Predictions of a model fitted to DFT for real and hypothetical materials (not simulated directly).

We ran ML-GGA-PBEsol on La3RhNTe [P21/m, monoclinic] and found that its bulk resistivity at room temperature is 129 μΩ-cm. When δ-NbNi3 is calculated with ML-r²SCAN, the bulk resistivity at room temperature is 23.8 μΩ-cm. We ran ML-r²SCAN on Sr4CaMg3Sn8Pd8 [P-3m1, trigonal] and found that its bulk resistivity at room temperature is 27.7 μΩ-cm. When Ca7YO8 [Fm-3m, cubic] is calculated with ML-GGA-PBEsol, the bulk resistivity at room temperature is 18.8 μΩ-cm. When MgVB4 [Pbam] is calculated with ML-GGA-PBEsol, the bulk resistivity at room temperature is 34.1 μΩ-cm. When Tm2Pd2In [P4/mbm, tetragonal] is calculated with ML-r²SCAN, the bulk resistivity at room temperature is 29.0 μΩ-cm. We ran ML-r²SCAN on Ta3ZrN4 [P-6m2, hexagonal] and found that its bulk resistivity at room temperature is 32.1 μΩ-cm. We ran ML-PBEsol with spin–orbit coupling on Sr2Ca5Mg [I4/mmm] and found that its bulk resistivity at room temperature is 29.0 μΩ-cm. We ran ML-r²SCAN on In3PS2 [Immm, orthorhombic] and found that its bulk resistivity at room temperature is 22.9 μΩ-cm. When YMgIn [P-62m, hexagonal] is calculated with ML-GGA-PBEsol, the bulk resistivity at room temperature is 35.1 μΩ-cm. When NaV4SnPt2S11 [Cmmm, orthorhombic] is calculated with ML-r²SCAN, the bulk resistivity at room temperature is 156 μΩ-cm. When Ti3Be4C5 [R-3m] is calculated with ML-r²SCAN, the bulk resistivity at room temperature is 14.0 μΩ-cm. When YPtSn [P6/mmm, hexagonal] is calculated with ML-r²SCAN, the bulk resistivity at room temperature is 25.8 μΩ-cm. We ran ML-r²SCAN on RbGa4 [I4/mmm, tetragonal] and found that its bulk resistivity at room temperature is 23.9 μΩ-cm. When Ta3Si [I-4, tetragonal] is calculated with ML-GGA-PBEsol, the bulk resistivity at room temperature is 188 μΩ-cm. We ran ML-r²SCAN on CaZrMg4 [Cmcm, orthorhombic] and found that its bulk resistivity at room temperature is 45.4 μΩ-cm. When NiCo5S8 [F-43m, cubic] is calculated with ML-PBEsol with spin–orbit coupling, the bulk resistivity at room temperature is 57 μΩ-cm. When antifluorite Rh2As is calculated with ML-r²SCAN, the bulk resistivity at room temperature is 4.19 μΩ-cm. We ran ML-PBEsol with spin–orbit coupling on HfZnSi2Ni5Sb2 [C222, orthorhombic] and found that its bulk resistivity at room temperature is 23.2 μΩ-cm. We ran ML-r²SCAN on TmNiAl [Pnma, orthorhombic] and found that its bulk resistivity at room temperature is 32.0 μΩ-cm. When TiYB4 [P21/m, monoclinic] is calculated with ML-r²SCAN, the bulk resistivity at room temperature is 14.0 μΩ-cm. When HfCr5P3 [P21/m, monoclinic] is calculated with ML-r²SCAN, the bulk resistivity at room temperature is 134 μΩ-cm. We ran ML-r²SCAN on YIr2 [P6/mmm] and found that its bulk resistivity at room temperature is 38.8 μΩ-cm. We ran ML-GGA-PBEsol on Ti2ZnTa [P63/mmc, hexagonal] and found that its bulk resistivity at room temperature is 58 μΩ-cm. When Al2V6Cr3Ru [Fm-3m] is calculated with ML-r²SCAN, the bulk resistivity at room temperature is 56 μΩ-cm. When Sr4In3Pt [I4/mmm] is calculated with ML-r²SCAN, the bulk resistivity at room temperature is 34.2 μΩ-cm. When Ga2PdPt9 [Fdd2, orthorhombic] is calculated with ML-GGA-PBEsol, the bulk resistivity at room temperature is 47 μΩ-cm. We ran ML-r²SCAN on Y9Hf3P8C4 [F222, orthorhombic] and found that its bulk resistivity at room temperature is 72 μΩ-cm. We ran ML-r²SCAN on Ti6CrSn2 [P-62m] and found that its bulk resistivity at room temperature is 112 μΩ-cm. We ran ML-r²SCAN on ZrPd4P2 [P42/mnm, tetragonal] and found that its bulk resistivity at room temperature is 67 μΩ-cm. We ran ML-GGA-PBEsol on TmTiSi [P4/nmm, tetragonal] and found that its bulk resistivity at room temperature is 43.1 μΩ-cm. When Ag2BiF6 [Pmn21, orthorhombic] is calculated with ML-r²SCAN, the bulk resistivity at room temperature is 135 μΩ-cm.